Estimated by a model fitted to DFT

With estimated r2SCAN+rVV10, we obtain for Cu (111) deposited on MgF2 (100) (remark: this method failed a lab check: work of separation) a work of separation of 0.36 J/m².

Calculations on LaB6 (111) deposited on Ni3Si (111) with estimated r2SCAN+rVV10 yield a work of separation of 2.73 J/m².

Calculations on V5Si3 (101) deposited on SrMg (110) with estimated r2SCAN+rVV10 yield a work of separation of 2.17 J/m².

With estimated r2SCAN+rVV10, we obtain for PtSn (10-10) deposited on MoGe2 (001) a work of separation of 2 J/m².

With estimated r2SCAN+rVV10, we obtain for P-31c Ti3O(0001) on P63/mmc V2AlC(0001) a work of separation of 5.33 J/m².

Calculations on PbO (100) deposited on BaWO4 (101) with estimated r2SCAN+rVV10 yield a work of separation of 0.44 J/m².

With estimated r2SCAN+rVV10, we obtain for Sn (100) on a SrF2 (110) substrate (remark: this method failed a lab check: a work of adhesion's change between two substrates) a work of separation of 0.32 J/m².

Calculations on ZrGe (001) deposited on rhombohedral Al2O3 (11-23) with estimated r2SCAN+rVV10 (remark: this method failed a lab check: work of separation) yield a work of separation of 1.35 J/m².

Calculations on WC (10-10) deposited on HoAs (100) with estimated r2SCAN+rVV10 yield a work of separation of 2.13 J/m².

With estimated r2SCAN+rVV10, we obtain for MnPd (110) deposited on FeCo (110) a work of separation of 3.84 J/m².

Calculations on VNi3 (101) deposited on hexagonal Co (10-11) with estimated r2SCAN+rVV10 yield a work of separation of 5.07 J/m².

Calculations on Ru7B3 (0001) deposited on TaIrTe4 (001) with estimated r2SCAN+rVV10 yield a work of separation of 2.03 J/m².

With estimated r2SCAN+rVV10, we obtain for Pm-3m YB6(111) on P4/mmm Ba2Nb5O9(001) a work of separation of 1.01 J/m².

With estimated r2SCAN+rVV10, we obtain for Ta (110) deposited on DyH2 (111) a work of separation of 2.53 J/m².

Calculations on Cd (10-11) deposited on InAs (100) with estimated r2SCAN+rVV10 (remark: this method failed a lab check: work of separation) yield a work of separation of 1.1 J/m².

Calculations on Bi4Se3 (0001) deposited on CrB4 (001) with estimated r2SCAN+rVV10 yield a work of separation of 1.13 J/m².